Crystal	Symmetry	Case	Functional	Coherences' conductivity κ$_{C}$ as a percentage of total lattice thermal conductivity
TmHfCrS5	Pnma	at 300 K	ML-DFT (r2SCAN)	7.4
HfSrLi$_{3}$N$_{3}$	R$\bar{3}$, No. 148	at 300 kelvin	ML-DFT (r2SCAN)	9.7
ordered In$_{0.75}$Al$_{0.25}$P	I$\bar{4}$2m, No. 121	at 300 kelvin	ML-DFT (r2SCAN)	0.1
CuSrBa$_{5}$Ge$_{2}$O$_{9}$	P2, No. 3	at 300 kelvin	ML-DFT (r2SCAN)	32.6
CoMnNpO6	P42nm	at 300 K	ML-r2SCAN+U	2.7
V$_{2}$NiO$_{6}$	P$\bar{1}$, No. 2	at 300 kelvin	ML-r2SCAN+U	7.6
NaVOF3	Pbam	at 300 K	ML-r2SCAN+U	24.4
Hf$_{2}$Se$_{3}$O	Pmn2$_{1}$, No. 31	at 300 kelvin	ML-r2SCAN+rVV10	1.9
MgBr$_{2}$	P$\bar{3}$m1, No. 164	at 300 kelvin	ML-r2SCAN+U+rVV10	1.9
Mg4TeSe2S	Pmn21	at 300 K	ML-DFT (r2SCAN)	1.3
AgCu$_{3}$Mg$_{2}$Ge$_{2}$Se$_{8}$	I$\bar{4}$2m, No. 121	at 300 kelvin	ML-DFT (r2SCAN)	9.8
TiNaCsO$_{3}$	C2/c, No. 15	at 300 kelvin	ML-DFT (r2SCAN)	6.3
SnMn$_{7}$Mg$_{24}$Se$_{32}$	P31c, No. 159	at 300 kelvin	ML-DFT (r2SCAN)	5.4
ZnSnAs$_{2}$O$_{8}$	C2/m, No. 12	at 300 kelvin	ML-DFT (r2SCAN)	9.3
IrMgF$_{6}$	Cmcm, No. 63	at 300 kelvin	ML-r2SCAN+rVV10	6.3
SrBeOS	P63mc	at 300 K	ML-DFT (r2SCAN)	1.6
AlRa$_{3}$N$_{3}$	P2$_{1}$/c, No. 14	at 300 kelvin	ML-DFT (r2SCAN)	27.6
DyLiP$_{4}$O$_{12}$	C2/c, No. 15	at 300 kelvin	ML-DFT (r2SCAN)	12.0
MnU$_{2}$O$_{7}$	P$\bar{1}$, No. 2	at 300 kelvin	ML-DFT (r2SCAN)	10.4
Ag3P4	Fdd2	at 300 K	ML-r2SCAN+rVV10	17.7
TiFrKO$_{3}$	C2/c, No. 15	at 300 kelvin	ML-DFT (r2SCAN)	12.2
SrP2N4	Cc	at 300 K	ML-DFT (r2SCAN)	3.3
Ti$_{2}$NdNaO$_{6}$	Pmc2$_{1}$, No. 26	at 300 kelvin	ML-DFT (r2SCAN)	22.3
GdSeO$_{3}$I	Pnma, No. 62	at 300 kelvin	ML-DFT (r2SCAN)	13.4